AgAu4Zn5 in P4/mmm, (102) slab
functional: an ML model of the study of adsorption in HSE06+D4 (starting from r²SCAN+rVV10's structures)
S adsorption energy (HSE06+D4): -1.00 eV

P-4m2 AlGaAs2(100) [zincblende (110)] on Cmcm BaPdS2(110)
functional: ML-r²SCAN+rVV10
remark: this method failed a lab check
work of separation per unit area: 0.59 J m-2

ZnCO3 (zinc carbonate) in R-3c, Rh_Zn center, growth conditions most conducive to defect formation
functional: ML-r²SCAN with HSE06 band edges
remark: further charges may be stable
midgap formation energy: 0.37 eV

Ti3Ru2O10 in Ima2, (011) slab, from the bulk band edges
functional: ML-r2SCAN
ionization potential: 6.23 eV